| Compound | Space group | Method | Result |
|---|---|---|---|
| OS2SnY4 | P2/m, no. 10 | ML-r2SCAN | plasma energy 3.18 eV |
| AgAlPdPt | P4mm, no. 99 | ML-r2SCAN | plasma energy 6.82 eV |
| CaIn6Y | C2/m, no. 12 | ML-r2SCAN | plasma energy 5.40 eV |
| Ag4Au5Mo | P4/mmm, no. 123 | ML-r2SCAN | plasma energy 6.34 eV |
| C4NaNi3O12 | R32, no. 155 | ML-r2SCAN+U | plasma energy 0.82 eV |
| AgPt6Rh | P4/mmm, no. 123 | ML-r2SCAN | plasma energy 5.52 eV |
| AuCMnY2 | P4/mmm, no. 123 | ML-r2SCAN | plasma energy 3.27 eV |
| TiTaMo2 | Fm-3m | ML-r2SCAN | plasma energy 7.76 eV |
| PS2Y2 | R-3m, no. 166 | ML-r2SCAN | r2SCAN plasma frequency 2.97 eV |
| InSc6Zr5 | Immm, no. 71 | ML-r2SCAN | plasma energy 2.34 eV |
| MgMnNNi2 | P4/mmm, no. 123 | ML-r2SCAN | plasma energy 2.88 eV |
| Co3GaLa8PtZn3 | P2_1/m, no. 11 | ML-r2SCAN | plasma energy 1.93 eV |
| AlCo2Hf3Ta2Ti14 | P1, no. 1 | ML-r2SCAN | plasma energy 1.71 eV |
| As2Ca4Si | P-42m, no. 111 | ML-r2SCAN | plasma energy 1.61 eV |
| InMgPd2 | P-6m2, no. 187 | ML-r2SCAN | plasma energy 6.98 eV |
| CaNa2Sc5 | Immm, no. 71 | ML-r2SCAN | plasma energy 1.83 eV |
| Ga2In3Sr3 | Cmcm, no. 63 | ML-r2SCAN | plasma energy 2.53 eV |
| Cu6IrSb | P-3m1, no. 164 | ML-r2SCAN | plasma energy 5.20 eV |
| BMg2Pd4Pt2 | I4/mmm, no. 139 | ML-r2SCAN | plasma energy 4.20 eV |
| Mo2Sc3Zr2 | P-1, no. 2 | ML-r2SCAN | plasma energy 2.38 eV |
| Ru2HfSi | Cmcm | ML-r2SCAN | plasma energy 2.90 eV |
| Ni5Pd7 | C2/m, no. 12 | ML-r2SCAN | plasma energy 5.07 eV |
| YPd5Ga2 | Immm | ML-r2SCAN | plasma energy 4.31 eV |
| AuMn2Re | P4/mmm, no. 123 | ML-r2SCAN | plasma energy 4.15 eV |